Estimates from a network trained on simulations for real and hypothetical materials (not simulated directly)

melt-quenched amorphous 52PbO-48TiO2 (mol%) by ML-r2SCAN+rVV10 (remark: a learned potential made the glass) → Young's modulus of elasticity 49.7 GPa
amorphous Si53Al47 oxynitride with 37% N by ML-r2SCAN+rVV10 (remark: a learned potential made the glass) → Young's modulus of elasticity 162 GPa
melt-quenched amorphous 60.5SnO2-25.9WO3-8.1Al2O3-5.4ZnO (mol%) by ML-r2SCAN+rVV10 (remark: a learned potential made the glass) → Young's modulus of elasticity 101 GPa
a-Mo63Pd37 by ML-r2SCAN (remark: a learned potential made the glass; the modulus is about 15% above a fully relaxed glass's) → Young's modulus of elasticity 140 GPa
amorphous Ni44Fe26B24Pb6 by ML-r2SCAN (remark: a learned potential made the glass; the modulus is about 15% above a fully relaxed glass's) → Young's modulus of elasticity 127 GPa
melt-quenched amorphous Al0.65Si0.35O0.607N0.712 by ML-r2SCAN+rVV10 (remark: a learned potential made the glass) → Young's modulus of elasticity 196 GPa
melt-quenched amorphous 55TeO2-32ZnO-13HfO2 (mol%) by ML-r2SCAN+rVV10 (remark: a learned potential made the glass) → Young's modulus of elasticity 58 GPa
melt-quenched amorphous 55Y2O3-45Na2O (mol%) by ML-r2SCAN+rVV10 (remark: a learned potential made the glass) → Young's modulus of elasticity 71 GPa
melt-quenched amorphous 54.7HfO2-25.3Ta2O5-8Al2O3-12ZrO2 (mol%) by ML-r2SCAN+rVV10 (remark: a learned potential made the glass) → Young's modulus of elasticity 123 GPa
amorphous Co53Si40N7 at 2.503 g/cm³ by ML-r2SCAN+rVV10 (remark: a learned potential made the glass) → Young's modulus of elasticity 216 GPa
melt-quenched amorphous 28.5Nb2O5-54SiO2-17.5Al2O3 (mol%) by ML-r2SCAN+rVV10 (remark: a learned potential made the glass) → Young's modulus of elasticity 68 GPa
melt-quenched amorphous 61.8SnO2-25.8TiO2-12.4Ga2O3 (mol%) by ML-r2SCAN+rVV10 (remark: a learned potential made the glass) → Young's modulus of elasticity 128 GPa
melt-quenched amorphous Si0.9Ta0.1O1.004N0.698 by ML-r2SCAN+rVV10 (remark: a learned potential made the glass) → Young's modulus of elasticity 136 GPa
amorphous Sb53Ga39Si8 oxide by ML-r2SCAN+rVV10 (remark: a learned potential made the glass) → Young's modulus of elasticity 91 GPa
melt-quenched amorphous Si0.6Ti0.33Mg0.07O1.264N0.444 by ML-r2SCAN+rVV10 (remark: a learned potential made the glass) → Young's modulus of elasticity 114 GPa
melt-quenched amorphous 37.8B2O3-42.5GeO2-19.7P2O5 (mol%) by ML-r2SCAN+rVV10 (remark: a learned potential made the glass) → Young's modulus of elasticity 43.3 GPa